crystal & symmetry & case & functional & remark & result \\
\hline
antimony in copper at 800 K & - & - & ML-r²SCAN & - & free energy of solute segregation to grain boundaries -0.7 eV \\
Er$_2$Ba$_3$P$_4$ & C2/c & Er self-interstitial ($\mathrm{Er_{i}}$) & ML-HSE06 & further charges may be stable; 4f levels left out & (0/−) defect level above the top of the valence band 1.8 eV \\
Sc$_4$BS$_3$ & Cmmm & (0 1 0) facet & ML-r²SCAN & - & surface energy per unit area 0.8 J m-2 \\
amorphous In$_{49}$Se$_{47}$Si$_4$ & - & - & ML-r2SCAN+rVV10 & a learned potential made the glass & density ρ 5.7 g/cc \\
Cu$_5$InZrTh$_6$S$_{18}$ & P$\bar{1}$ & - & ML-HSEsol & - & clamped-ion dielectric permittivity ε(∞) 7.5 \\
amorphous Al$_{0.7}$Ca$_{0.23}$Si$_{0.07}$O$_x$N$_y$ (N/(N+O) = 0.17) & - & - & ML-r2SCAN+rVV10 & a learned potential made the glass & E$_{form}$ -2.9 eV atom⁻¹ \\
ZrCo5Si2 & Immm & - & ML-r²SCAN & - & formation energy from the elements -0.4 eV atom⁻¹ \\
Tl$_5$NbRb$_3$As$_3$O$_{16}$ & Pna2$_1$ & - & ML-r²SCAN & - & estimated E$_{gap}$ 3.3 eV \\